Surrogate-model predictions

monoclinic HfO2, N_O-Sn_Hf associate
functional: ML-estimated HSE
remark: shallow levels aren't counted
transition level ε(-1/-3) measured from the VBM: 4.99 eV

3C-SiC (F-43m), B on Si's site next to Be on Si's site
functional: ML-HSE
remark: shallow levels aren't counted
transition level ε(-2/-3) measured from the VBM: 2.05 eV